amorphous boron-carbon-hydrogen (81 at.% B, 4 at.% C and 15 at.% H, density 2.103 g/cm³) was studied in ML-r²SCAN+rVV10 (remark: a learned potential made the glass), where its energy of formation ΔEf equals 0.19 eV atom⁻¹.
Within ML-r²SCAN+rVV10, a-Zr0.67Nb0.23Y0.1O2.06 (remark: a learned potential made the glass) is found to have an energy of formation ΔEf of -3.49 eV atom⁻¹.
Within ML-r²SCAN+rVV10, a-Hf0.31Y0.27Ti0.26Ta0.16O1.94 (remark: a learned potential made the glass) is found to have an energy of formation ΔEf of -3.57 eV atom⁻¹.
amorphous In44C56 at 2.280 g/cm³ was studied in ML-r²SCAN+rVV10 (remark: a learned potential made the glass), where its energy of formation ΔEf equals 0.28 eV atom⁻¹.
Within ML-r²SCAN+rVV10, amorphous Si60Y25Zr15 oxynitride with 45% N (remark: a learned potential made the glass) is found to have an energy of formation ΔEf of -2.40 eV atom⁻¹.
Within ML-r2SCAN meta-GGA, Co0.55B0.31Fe0.14 metallic glass (remark: a learned potential made the glass) is found to have an energy of formation ΔEf of -0.03 eV atom⁻¹.
Within ML-r²SCAN+rVV10, amorphous S58La23Te19 oxide (remark: a learned potential made the glass) is found to have an energy of formation ΔEf of -2.11 eV atom⁻¹.
Within ML-r²SCAN+rVV10, a-Fe0.45Te0.29Ge0.26 (remark: a learned potential made the glass) is found to have an energy of formation ΔEf of 0.11 eV atom⁻¹.
a-Se0.74Te0.26 was studied in ML-r²SCAN+rVV10 (remark: a learned potential made the glass), where its energy of formation ΔEf equals 0.10 eV atom⁻¹.
amorphous boron aluminum oxynitride (Al/(B+Al) = 0.35, N/(N+O) = 0.19) was studied in ML-r²SCAN+rVV10 (remark: a learned potential made the glass), where its energy of formation ΔEf equals -2.38 eV atom⁻¹.
amorphous Si93Zr7 oxynitride with 42% N was studied in ML-r²SCAN+rVV10 (remark: a learned potential made the glass), where its energy of formation ΔEf equals -2.10 eV atom⁻¹.
Within ML-r²SCAN+rVV10, amorphous Si37Sn7Sb37Te19 (remark: a learned potential made the glass) is found to have an energy of formation ΔEf of 0.11 eV atom⁻¹.
amorphous Sb40Ge29S31 was studied in ML-r²SCAN+rVV10 (remark: a learned potential made the glass), where its energy of formation ΔEf equals -0.03 eV atom⁻¹.
Within ML-r²SCAN+rVV10, amorphous silicon zirconium oxynitride (Zr/(Si+Zr) = 0.05, N/(N+O) = 0.16) (remark: a learned potential made the glass) is found to have an energy of formation ΔEf of -2.63 eV atom⁻¹.
Within ML-r²SCAN+rVV10, a-Sb0.39S0.35Ti0.26 (remark: a learned potential made the glass) is found to have an energy of formation ΔEf of -0.57 eV atom⁻¹.
Within ML-r²SCAN+rVV10, a-LaSiGeOx (La:Si:Ge = 57:22:21) (remark: a learned potential made the glass) is found to have an energy of formation ΔEf of -3.22 eV atom⁻¹.
Within ML-r²SCAN+rVV10, a-Sb0.59Se0.25As0.16 (remark: a learned potential made the glass) is found to have an energy of formation ΔEf of 0.02 eV atom⁻¹.
a-H0.53W0.47 (density 1.435 g/cm³) was studied in ML-r²SCAN+rVV10 (remark: a learned potential made the glass), where its energy of formation ΔEf equals 0.30 eV atom⁻¹.
amorphous hafnium aluminum zirconium silicon oxynitride (Al/(Hf+Al+Zr+Si) = 0.18, Zr/(Hf+Al+Zr+Si) = 0.17, Si/(Hf+Al+Zr+Si) = 0.12, N/(N+O) = 0.21) was studied in ML-r²SCAN+rVV10 (remark: a learned potential made the glass), where its energy of formation ΔEf equals -3.09 eV atom⁻¹.
Within ML-r²SCAN+rVV10, a-B0.78Al0.22Ox (remark: a learned potential made the glass) is found to have an energy of formation ΔEf of -2.67 eV atom⁻¹.
Fe0.41Co0.32B0.21Y0.06 metallic glass was studied in ML-r2SCAN meta-GGA (remark: a learned potential made the glass), where its energy of formation ΔEf equals -0.02 eV atom⁻¹.
Within ML-r²SCAN+rVV10, a-Y0.89Mg0.11O1.45 (remark: a learned potential made the glass) is found to have an energy of formation ΔEf of -3.69 eV atom⁻¹.
amorphous boron-carbon-nitrogen-hydrogen (27 at.% B, 24 at.% C, 10 at.% N and 39 at.% H, density 1.856 g/cm³) was studied in ML-r²SCAN+rVV10 (remark: a learned potential made the glass), where its energy of formation ΔEf equals -0.09 eV atom⁻¹.
Within ML-r²SCAN+rVV10, amorphous silicon magnesium hafnium oxynitride (Mg/(Si+Mg+Hf) = 0.21, Hf/(Si+Mg+Hf) = 0.16, N/(N+O) = 0.33) (remark: a learned potential made the glass) is found to have an energy of formation ΔEf of -2.42 eV atom⁻¹.